ML-r2SCAN+rVV10 predicts that Ag3Ce3HfS8 [R-3m] has a mean electron mass of 1.52 electron masses.

an ML model of a dielectric-dependent hybrid with spin–orbit coupling predicts that AgTa0.75Nb0.25O3/K0.5Na0.5NbO3, (001) orientation, at the in-plane lattice constant of BiScO3 (remark: this method failed a lab check) has a hole barrier from the first layer into the second of 0.41 eV.

ML-r2SCAN+rVV10 gives Zr3Be4Bi2 [P-3m1] an energy of formation of -0.24 eV per atom.

ML-r2SCAN+rVV10 with HSE06 band edges predicts that a missing Te atom in Ag2HgGeTe2Br2 [C2] (remark: further charges may be stable) has a transition level above valence band (0/-1) of 0.85 eV.

an ML model of a learned potential gives amorphous Si53Mg29Ti11Ta7 oxide a density of 3.01 g/cm³.

ML-DFT (r2SCAN) gives amorphous Co0.79B0.11P0.1 (remark: a learned potential made the glass; the modulus is about 15% above a fully relaxed glass's) a Young's modulus of 165 GPa.

ML-PBEsol with spin–orbit coupling gives TiOs [Pm-3m] a resistivity at 300 K of 5.0 μΩ cm.

ML-DFT (r2SCAN) gives Sc2Zr8O19 [P-4m2] a static permittivity of 46.8.

ML-r2SCAN+rVV10 gives P-6m2 InSe(0001) on Fm-3m DyH2(111) (remark: this method failed a lab check) a work of separation of 0.91 J/m².

ML-r2SCAN+rVV10 gives MgSe2 [Pa-3] a static permittivity of 9.9.

ML-DFT (r2SCAN) predicts that Yb2(SeO4)3 [P2] (remark: without LO-TO splitting) has a top optical phonon of 965 cm⁻¹.

ML-r2SCAN+rVV10 with HSE06 band edges predicts that ML PdSe2 contacted by Re(0001) (remark: this method failed a lab check) has an electron barrier of 1.14 eV.

ML-DFT (r2SCAN) predicts that BaCdAl4O8 [Imm2] (at 300 K) has an isotopically pure lattice thermal conductivity of 3.6 W/(m K).

ML-DFT (PBEsol) gives a (111) slab of BeAgAs [F-43m] a surface energy of 0.51 J/m².

ML-r2SCAN+rVV10 with HSE06 band edges predicts that a Sn atom occupying a B lattice site in K3BAs2 [C2/c] (in the growth that favours it most) (remark: further charges may be stable) has a formation energy with Fermi level in mid gap of 1.49 eV.

ML-r2SCAN+rVV10 with HSE06 band edges gives the Po self-interstitial in Cd4TePo3 [Pmn2_1] (in the growth that favours it most) (remark: further charges may be stable) a formation energy with Fermi level in mid gap of 1.41 eV.